Estimated by a model fitted to DFT

compound	space group	case	functional	remark	result
MgO	-	Co on interstitial sites [+3], rock-salt	surrogate r2SCAN	-	migration energy 0.97 eV
SiC	P63mc	+1 state of vacancy-assisted Bi on C sites (with V_C), 4H	ML-predicted r2SCAN	-	rate-limiting migration barrier 6.22 eV
HfZrO4	Pc	single Re atom replacing Hf and the H interstitial on neighbouring sites, an ordered alloy	estimated HSE06	-	binding energy for Re_Hf(+1) + H_i(+1) → Re_Hf–H_i(+2) -0.04 eV
polar orthorhombic HfO2	-	Ag replacing a Hf atom paired with La on the Hf site	ML-predicted HSE06	shallow levels aren't counted	thermodynamic -1/-2 level above the valence band 1.25 eV
wurtzite GaN	-	complex of Hf on the Ga site and a Be atom at an interstitial site	estimated HSE06	-	binding energy (positive if they attract) (between neutral defects) -0.18 eV
Sc2O3	Ia-3	diffusing F interstitials [-1], bixbyite	ML-estimated HSE06	-	migration energy 1.65 eV
Al2O3	-	mobile interstitial W carrying total charge 0, corundum	surrogate HSE06	-	hopping barrier for long-range diffusion 2.5 eV
C	Fd-3m	missing carbon atom next to a manganese interstitial	ML-predicted HSE06	-	energy released by the reaction v_C(-2) + Mn_i(0) → v_C–Mn_i(-2) 7.78 eV
silicon	-	nearest-neighbor pair of a Co interstitial and a Se_Si substitution	ML-HSE06	-	neutral binding energy 0.63 eV
zinc-blende BAs	-	mobile interstitial Ta carrying total charge +3	ML-predicted r2SCAN	-	migration energy 2.73 eV
zinc-blende GaAs	-	substitutional Fe on the Ga site with one B atom in place of a host Ga atom as its nearest neighbour	ML-predicted HSE06	-	binding energy for B_Ga(0) + Fe_Ga(-1) → B_Ga–Fe_Ga(-1) 0.02 eV
α-quartz SiO2	-	Sn_Si-Sn_Si pair	estimated HSE06	shallow levels aren't counted	transition level above valence band (-1/-2) 6.69 eV
wurtzite ZnO	-	nearest-neighbor pair of N replacing an O atom and Br at an O site	ML-predicted HSE06	-	binding energy of the pair in charge state 0 0.51 eV
wurtzite AlN	P63mc	complex of cadmium at an aluminum site and substitutional oxygen on the nitrogen sublattice	ML-estimated HSE06	-	energy gain upon Cd_Al(-1) + O_N(+1) → Cd_Al–O_N(0) 1.14 eV
monoclinic Ga2O3	-	nearest-neighbor pair of a Ta_Ga substitution and a N_O substitution	ML-estimated HSE06	-	energy lowering upon pairing, N_O(+2) + Ta_Ga(+2) → N_O–Ta_Ga(+4) -1.71 eV
orthorhombic Si2N2O	-	complex of substitutional N on the O sublattice and substitutional W on the Si sublattice	ML-predicted HSE06	-	energy released by the reaction N_O(-1) + W_Si(-1) → N_O–W_Si(-2) -0.49 eV
crystalline InGaZnO4, with Ga and Zn ordered in rows	-	Al at a site normally held by In immediately neighbouring the Cd_Zn substitutional defect	ML-HSE06	-	binding energy of the 0 complex 0.1 eV
alpha-SnO	P4/nmm	zirconium atom occupying a tin site next to interstitial chromium	ML-estimated HSE06	shallow levels aren't counted	ε(+2/+1) above the valence band maximum 0.47 eV
LiTaO3	R3c	Sb migration by the interstitial mechanism, rhombohedral, charge -1	ML-HSE06	-	hopping barrier for long-range diffusion 0.76 eV
α-quartz GeO2	P3121	complex of bromine at an oxygen site and a Fe_Ge substitution	ML-predicted HSE06	-	fixed-charge binding energy (q = +1) 0.59 eV
rutile SnO2	-	+1 state of mobile interstitial As	ML-estimated HSE06	-	kinetic barrier to long-range diffusion 0.9 eV
rhombohedral LaAlO3	R-3c	iron atom occupying a lanthanum site paired with an extra, interstitial chromium atom	estimated HSE06	shallow levels aren't counted	transition level for 0/-1 relative to the VBM 4.06 eV
monoclinic ZrO2	P21/c	Fe_Zr-Ge_Zr complex	ML-predicted HSE06	shallow levels aren't counted	transition level above valence band (+2/+1) 0.42 eV
HfSiO4	I41/amd	nearest-neighbour pair of substitutional Cu on the Hf site and La occupying one Hf site	ML-HSE06	shallow levels aren't counted	thermodynamic charge transition level (-1/-2) from the valence band 1.39 eV